# Neural-network predictions for possibly hypothetical materials (not simulated directly)

According to ML-hybrid DFT (HSE06), K5MoS6 (C2/m) has an estimated band gap E_g of 0.9 eV.

According to ML-r2SCAN+U, HfTa2O6 (C2/m) has a hole effective mass m_h* of 1.1 m0.